{"formula": "PbSnO3/BaZr0.5Ti0.5O3 interface on BaTiO3(001)", "xc": "an ML model of a dielectric-dependent hybrid + spin-orbit coupling", "remark": "this method failed a lab check", "valence band offset (PbSnO3 relative to BaZr0.5Ti0.5O3) [eV]": 0.61}
{"formula": "β-Al1.5In0.5O3/β-Al1.5Ga0.5O3 interface on β-Al0.5Ga1.5O3(001)", "xc": "an ML model of a dielectric-dependent hybrid + spin-orbit coupling", "remark": "this method failed a lab check", "valence band offset (β-Al1.5In0.5O3 relative to β-Al1.5Ga0.5O3) [eV]": 0.12}
{"formula": "BaSnO3/LaLuO3 interface on CaZr0.5Ge0.5O3(001)", "xc": "an ML model of a dielectric-dependent hybrid + spin-orbit coupling", "remark": "this method failed a lab check", "valence band offset (BaSnO3 relative to LaLuO3) [eV]": -1.33}
{"formula": "Ba0.5Pb0.5HfO3/NaSbO3 interface on BaSnO3(001)", "xc": "an ML model of a dielectric-dependent hybrid + spin-orbit coupling", "remark": "this method failed a lab check", "valence band offset (Ba0.5Pb0.5HfO3 relative to NaSbO3) [eV]": 0.78}
{"formula": "LaAl0.5In0.5O3/SrHfO3 interface on LaScO3(001)", "xc": "an ML model of a dielectric-dependent hybrid + spin-orbit coupling", "remark": "this method failed a lab check", "valence band offset (LaAl0.5In0.5O3 relative to SrHfO3) [eV]": 0.49}
{"formula": "BiAl0.75Lu0.25O3/KTa0.25Nb0.75O3 interface on NaNbO3(001)", "xc": "an ML model of a dielectric-dependent hybrid + spin-orbit coupling", "remark": "this method failed a lab check", "valence band offset (BiAl0.75Lu0.25O3 relative to KTa0.25Nb0.75O3) [eV]": 0.61}
{"formula": "KTa0.5Sb0.5O3/Sr0.5Ca0.5ZrO3 interface on KTa0.5Nb0.5O3(001)", "xc": "an ML model of a dielectric-dependent hybrid + spin-orbit coupling", "remark": "this method failed a lab check", "valence band offset (KTa0.5Sb0.5O3 relative to Sr0.5Ca0.5ZrO3) [eV]": -0.10}
{"formula": "LaAl0.25Y0.75O3/KTa0.5Nb0.5O3 interface on K0.5Ag0.5TaO3(001)", "xc": "an ML model of a dielectric-dependent hybrid + spin-orbit coupling", "remark": "this method failed a lab check", "valence band offset (LaAl0.25Y0.75O3 relative to KTa0.5Nb0.5O3) [eV]": 0.01}
{"formula": "SrHf0.5Ge0.5O3/NaSbO3 interface on Y0.5Bi0.5Sc0.25Lu0.75O3(001)", "xc": "an ML model of a dielectric-dependent hybrid + spin-orbit coupling", "remark": "this method failed a lab check", "valence band offset (SrHf0.5Ge0.5O3 relative to NaSbO3) [eV]": 0.18}
{"formula": "β-AlGaO3/β-Al0.5In0.5GaO3 interface on β-AlIn0.25Ga0.75O3(−201)", "xc": "an ML model of a dielectric-dependent hybrid + spin-orbit coupling", "remark": "this method failed a lab check", "valence band offset (β-AlGaO3 relative to β-Al0.5In0.5GaO3) [eV]": -0.62}
{"formula": "Ba0.5Pb0.5Ti0.75Ge0.25O3/Ba0.5Sr0.5TiO3 interface on NdGaO3(001)", "xc": "an ML model of a dielectric-dependent hybrid + spin-orbit coupling", "remark": "this method failed a lab check", "valence band offset (Ba0.5Pb0.5Ti0.75Ge0.25O3 relative to Ba0.5Sr0.5TiO3) [eV]": 0.71}
{"formula": "NaNbO3/KTaO3 interface on LSAT(001)", "xc": "an ML model of a dielectric-dependent hybrid + spin-orbit coupling", "remark": "this method failed a lab check", "valence band offset (NaNbO3 relative to KTaO3) [eV]": 0.08}
{"formula": "Y0.5Bi0.5ScO3/Ba0.5Sr0.5Zr0.25Sn0.75O3 interface on PbSnO3(001)", "xc": "an ML model of a dielectric-dependent hybrid + spin-orbit coupling", "remark": "this method failed a lab check", "valence band offset (Y0.5Bi0.5ScO3 relative to Ba0.5Sr0.5Zr0.25Sn0.75O3) [eV]": 1.40}
{"formula": "K0.5Na0.5TaO3/La0.5Y0.5ScO3 interface on La0.5Y0.5ScO3(001)", "xc": "an ML model of a dielectric-dependent hybrid + spin-orbit coupling", "remark": "this method failed a lab check", "valence band offset (K0.5Na0.5TaO3 relative to La0.5Y0.5ScO3) [eV]": -0.01}
{"formula": "β-In0.25Ga1.75O3/β-AlIn0.25Ga0.75O3 interface on β-Al0.25In0.25Ga1.5O3(−201)", "xc": "an ML model of a dielectric-dependent hybrid + spin-orbit coupling", "remark": "this method failed a lab check", "valence band offset (β-In0.25Ga1.75O3 relative to β-AlIn0.25Ga0.75O3) [eV]": 0.18}
{"formula": "Ca0.5Pb0.5Zr0.25Hf0.75O3/KTa0.75Nb0.25O3 on La0.5Bi0.5Sc0.5Lu0.5O3(001)", "xc": "an ML model of a dielectric-dependent hybrid + spin-orbit coupling", "remark": "this method failed a lab check", "valence band offset (Ca0.5Pb0.5Zr0.25Hf0.75O3 relative to KTa0.75Nb0.25O3) [eV]": 0.85}
{"formula": "La0.5Y0.5Al0.25Sc0.75O3/Ba0.5Pb0.5HfO3 interface on PbZrO3(001)", "xc": "an ML model of a dielectric-dependent hybrid + spin-orbit coupling", "remark": "this method failed a lab check", "valence band offset (La0.5Y0.5Al0.25Sc0.75O3 relative to Ba0.5Pb0.5HfO3) [eV]": -0.38}
{"formula": "Sr0.5Pb0.5TiO3/SrHfO3 interface on La0.5Y0.5ScO3(001)", "xc": "an ML model of a dielectric-dependent hybrid + spin-orbit coupling", "remark": "this method failed a lab check", "valence band offset (Sr0.5Pb0.5TiO3 relative to SrHfO3) [eV]": 1.46}
{"formula": "β-Al0.5Ga1.5O3/β-Al1.5In0.5O3 interface on β-Al0.75In0.5Ga0.75O3(010)", "xc": "an ML model of a dielectric-dependent hybrid + spin-orbit coupling", "remark": "this method failed a lab check", "valence band offset (β-Al0.5Ga1.5O3 relative to β-Al1.5In0.5O3) [eV]": 0.36}
{"formula": "BaZr0.75Sn0.25O3/LaGa0.25Sc0.75O3 interface on GdScO3(001)", "xc": "an ML model of a dielectric-dependent hybrid + spin-orbit coupling", "remark": "this method failed a lab check", "valence band offset (BaZr0.75Sn0.25O3 relative to LaGa0.25Sc0.75O3) [eV]": -0.52}
{"formula": "β-Al0.25In0.25Ga1.5O3/β-Al0.75In0.5Ga0.75O3 on β-Al0.75In0.5Ga0.75O3(−201)", "xc": "an ML model of a dielectric-dependent hybrid + spin-orbit coupling", "remark": "this method failed a lab check", "valence band offset (β-Al0.25In0.25Ga1.5O3 relative to β-Al0.75In0.5Ga0.75O3) [eV]": -0.11}
{"formula": "β-In0.25Ga1.75O3/β-Al1.25Ga0.75O3 interface on β-Al0.25In0.5Ga1.25O3(001)", "xc": "an ML model of a dielectric-dependent hybrid + spin-orbit coupling", "remark": "this method failed a lab check", "valence band offset (β-In0.25Ga1.75O3 relative to β-Al1.25Ga0.75O3) [eV]": 0.16}
{"formula": "SrSnO3/K0.5Ag0.5NbO3 on SrSnO3(001)", "xc": "an ML model of a dielectric-dependent hybrid + spin-orbit coupling", "remark": "this method failed a lab check", "valence band offset (SrSnO3 relative to K0.5Ag0.5NbO3) [eV]": -0.98}
{"formula": "La0.5Y0.5Sc0.75Lu0.25O3/AgSbO3 on Sr0.5Pb0.5ZrO3(001)", "xc": "an ML model of a dielectric-dependent hybrid + spin-orbit coupling", "remark": "this method failed a lab check", "valence band offset (La0.5Y0.5Sc0.75Lu0.25O3 relative to AgSbO3) [eV]": -0.49}